1. hexagonal YGa2(10-11) on top of trigonal TiSe2(0001): ML-r²SCAN+rVV10 with HSE06 band edges (remark: this method failed a lab check) electron barrier 0.2 eV
2. orthorhombic Mo2C(101) on top of rhombohedral MgPSe3(0001): ML-r²SCAN+rVV10 with HSE06 band edges (remark: this method failed a lab check) electron barrier 1.6 eV
3. orthorhombic CuTe(001) on top of orthorhombic YAlO3(001): ML-r²SCAN+rVV10 with HSE06 band edges (remark: this method failed a lab check) electron barrier 4.8 eV
4. monoclinic Pd5B2(100) on top of cubic InP(110): ML-r²SCAN+rVV10 with HSE06 band edges (remark: this method failed a lab check) electron barrier 0.5 eV
5. orthorhombic PtGe2(101) on top of cubic Na2Te(111): ML-r²SCAN+rVV10 with HSE06 band edges (remark: this method failed a lab check) electron barrier 1.1 eV
6. trigonal NiTe2(0001) on top of trigonal Te(10-10): ML-r²SCAN+rVV10 with HSE06 band edges (remark: this method failed a lab check) electron barrier 0.3 eV
7. Fm-3m TiN(100) on R-3m Nd2Se3(0001): ML-r²SCAN+rVV10 with HSE06 band edges (remark: this method failed a lab check; 4f levels left out) electron barrier -0.1 eV
8. I41md NbAs(001) on P4/nmm WO3(001): ML-r²SCAN+rVV10 with HSE06 band edges (remark: this method failed a lab check) electron barrier -0.9 eV
9. tetragonal PdHg(101) on top of cubic Si(100): ML-r²SCAN+rVV10 with HSE06 band edges (remark: this method failed a lab check) electron barrier 0.6 eV
10. cubic TiIr3(100) on top of cubic In2O3(100): ML-r²SCAN+rVV10 with HSE06 band edges (remark: this method failed a lab check) electron barrier -0.3 eV
11. tetragonal Hf2Ge(211) on top of monoclinic ZrO2(11-1): ML-r²SCAN+rVV10 with HSE06 band edges (remark: this method failed a lab check) electron barrier 1.0 eV
12. cubic NdTe(100) on top of tetragonal RbAgO(110): ML-r²SCAN+rVV10 with HSE06 band edges (remark: this method failed a lab check; 4f levels left out) electron barrier 0.2 eV
13. hexagonal Pm(0001) on top of cubic Ge(110), fit 4: ML-r²SCAN+rVV10 with HSE06 band edges (remark: this method failed a lab check; 4f levels left out) electron barrier 0.6 eV
14. cubic Au(111) on top of orthorhombic In4Te3(010): ML-r²SCAN+rVV10 with HSE06 band edges (remark: this method failed a lab check) electron barrier 0.3 eV
15. P-6m2 NbN(10-11) on F-43m GaSb(110): ML-r²SCAN+rVV10 with HSE06 band edges (remark: this method failed a lab check) electron barrier 0.6 eV
16. cubic Pt(110) on top of orthorhombic La2TiO5(001), fit 2: ML-r²SCAN+rVV10 with HSE06 band edges (remark: this method failed a lab check) electron barrier 2.3 eV
17. orthorhombic IrGe(011) on top of cubic BaSnO3(100): ML-r²SCAN+rVV10 with HSE06 band edges (remark: this method failed a lab check) electron barrier -0.2 eV
18. tetragonal Mn2Au(001) on top of cubic MgS(100): ML-r²SCAN+rVV10 with HSE06 band edges (remark: this method failed a lab check) electron barrier 1.0 eV
19. R-3m Bi(0001) on R-3c LaAlO3(10-14): ML-r²SCAN+rVV10 with HSE06 band edges (remark: this method failed a lab check) electron barrier 1.8 eV
20. Pm-3m LuPd(100) on Pmc21 AlGaN2(010) [wurtzite (10-10)]: ML-r²SCAN+rVV10 with HSE06 band edges (remark: this method failed a lab check) electron barrier 1.8 eV
21. Pmmn Cu3Ge(001) on Cmce KO(111): ML-r²SCAN+rVV10 with HSE06 band edges (remark: this method failed a lab check) electron barrier 3.4 eV
22. cubic La(100) on top of orthorhombic BaH2(100): ML-r²SCAN+rVV10 with HSE06 band edges (remark: this method failed a lab check) electron barrier 0.9 eV
23. cubic La(111) on top of cubic SrTiO3(110): ML-r²SCAN+rVV10 with HSE06 band edges (remark: this method failed a lab check) electron barrier 0.1 eV
24. orthorhombic ZrGe2(010) on top of cubic CdSe(110), fit 2: ML-r²SCAN+rVV10 with HSE06 band edges (remark: this method failed a lab check) electron barrier -0.2 eV
25. cubic V3Sb(111) on top of tetragonal RbAlF4(100), fit 2: ML-r²SCAN+rVV10 with HSE06 band edges (remark: this method failed a lab check) electron barrier 2.2 eV
26. Fm-3m ZrC(100) on R-3m KErTe2(10-14): ML-r²SCAN+rVV10 with HSE06 band edges (remark: this method failed a lab check; 4f levels left out) electron barrier 1.1 eV
27. hexagonal Pt2Si3(0001) on top of cubic BaZrO3(100): ML-r²SCAN+rVV10 with HSE06 band edges (remark: this method failed a lab check) electron barrier 1.0 eV
28. P6/mmm YSi2(10-11) on R-3m SrNiF6(11-20): ML-r²SCAN+rVV10 with HSE06 band edges (remark: this method failed a lab check) electron barrier 0.5 eV
29. R-3m PdCoO2(01-12) on Pm-3m RbBr(110), fit 2: ML-r²SCAN+rVV10 with HSE06 band edges (remark: this method failed a lab check) electron barrier 2.8 eV
30. orthorhombic Cr3C2(100) on top of monoclinic CaAl4O7(110): ML-r²SCAN+rVV10 with HSE06 band edges (remark: this method failed a lab check) electron barrier 1.7 eV
31. Fm-3m La(100) on I41/amd Zn2NF(001), fit 3: ML-r²SCAN+rVV10 with HSE06 band edges (remark: this method failed a lab check) electron barrier 0.2 eV
32. P6/mmm TaB2(10-11) on I4/mmm Bi2O2Se(103): ML-r²SCAN+rVV10 with HSE06 band edges (remark: this method failed a lab check) electron barrier -0.5 eV